1. AcMgAl<sub>4</sub>Cd<sub>3</sub>Cu<sub>3</sub>Te<sub>10</sub> (P-1): ML-r²SCAN+rVV10 V/N 29.6 A^3/atom
2. Ca<sub>2</sub>VFe<sub>3</sub>Sn<sub>4</sub>C<sub>2</sub> (P4/mmm): ML-r2SCAN V/N 17.8 A^3/atom
3. Ge<sub>2</sub>NiPt<sub>3</sub>Zr<sub>4</sub> (P-4m2): ML-r2SCAN V/N 18.0 A^3/atom
4. Zn9Ga15Co24Si30Sn2 (R3m): ML-r2SCAN V/N 13.6 A^3/atom
5. Mg<sub>4</sub>SnAs<sub>2</sub>S<sub>3</sub> (Pmna): ML-r2SCAN V/N 23.2 A^3/atom
6. WNi5Cu6 (Immm): ML-r2SCAN V/N 11.4 A^3/atom
7. ZnGa<sub>6</sub>FeGeIr<sub>4</sub> (R-3m): ML-r2SCAN V/N 14.9 A^3/atom
8. Nd2NiSiO6 (Pmma): ML-r2SCAN V/N 11.8 A^3/atom
9. Y<sub>4</sub>AsPS<sub>2</sub> (P2/m): ML-r2SCAN V/N 22.5 A^3/atom
10. HfAu<sub>4</sub>Ba (C2/m): ML-r2SCAN V/N 23.6 A^3/atom
11. Ca4TiSnSb2 (I4/mcm): ML-r2SCAN V/N 28.9 A^3/atom
12. SrAg2GeS4 (I222): ML-HSE06+D3 V/N 21.7 A^3/atom